Estimates, from a fitted model

Columns: ML-estimated formation enthalpy [eV/atom]; ML-estimated shear modulus μ [GPa]; ML-estimated thermal conductivity [W/(m K)]
Ba(KO)2 | -1.94, 20.0, 2.00
BaBr2(Li2O)2 | -2.25, 24.0, 1.55
I2O3 (Fdd2, orthorhombic) | -0.34, 16.6, 1.77
Mn3Co2 (Cmcm) | -0.16, 79, 12.2
K2Dy2CuBr10 | -1.80, 6.8, 0.66
SiRh3 | -0.55, 93, 13.6
TiCo5 | -0.18, 77, 27.3
KSiTmH2O5 | -2.66, 34.8, 1.51